Machine-learned estimates follow: all values approximate what the named method would give, and none is a calculation or measurement. Some random noise has been added.

We consider a single Ga atom replacing Si at the buried interface of Al-covered SiGe(110) (remark: an idealized interface), for which the ML-DFT (r2SCAN) interfacial segregation energy (energy at the preferred interface site, taking the semiconductor interior as zero) is about -0.3 eV.
The table lists the ML-DFT (r2SCAN) minimum segregation energy (interface minus semiconductor interior, at the most favourable site) for an interface between Pt and Si(110) containing the Bi-on-Si substitution (remark: an idealized interface) as -1.7 eV.
In this work, the dopant segregation energy (best interface site relative to the semiconductor interior, negative if the interface is preferred) for Ge on a host lattice site at the interface of Si(111) with an overlayer of Ta₂Ni (remark: an idealized interface) at the ML-DFT (r2SCAN) level is 0.0 eV.
The ML-DFT (r2SCAN) functional places the segregation energy (negative when the best interface site is more stable than a site inside the semiconductor) for a single Mn interstitial where a-Si₀.₇Ge₀.₃O₂ meets Si(001) (remark: an idealized interface; a learned potential made the glass) at about 0.1 eV.
When an interface between Pd and Si(001) containing substitutional Al on the Si site (remark: an idealized interface) is treated with ML-DFT (r2SCAN), the segregation energy (final minus initial energy as the dopant leaves the semiconductor interior for the best interface site) is about -1.5 eV.
Going by ML-DFT (r2SCAN), the interface segregation energy for a single S interstitial at an interface site in the CaGe/Ge(110) stack (remark: an idealized interface) should be -2.5 eV.
With exchange and correlation described by ML-DFT (r2SCAN), the dopant segregation energy for the vanadium interstitial at the plane of contact between a-ErLaO₃ and Si(001) (remark: an idealized interface; a learned potential made the glass) is -5.1 eV.
ML-DFT (r2SCAN) solute segregation energy (energy with the dopant at its preferred interface site less that with it in the semiconductor) for Co (hcp) on Ge(110) with one Ru atom in an interstitial position at the interface (remark: an idealized interface): about -3.0 eV.
Our ML-DFT (r2SCAN) estimate of the segregation energy per dopant atom for the Ta interstitial where Nb₃Ir meets Si(111) (remark: an idealized interface) is about -3.1 eV.
[ML-DFT (r2SCAN)] The segregation energy (energy change on moving the dopant from inside the semiconductor to its most stable interface site) for one Fe atom in an interstitial position at the RhGa (relaxed from COD 1540930)/Si(001) interface (remark: an idealized interface) is -2.37 eV.
In the ML-DFT (r2SCAN) description of an extra vanadium atom between lattice sites at the interface of Ge(111) with an overlayer of Ru (hcp) (remark: an idealized interface), the interfacial segregation energy is -2.50 eV.
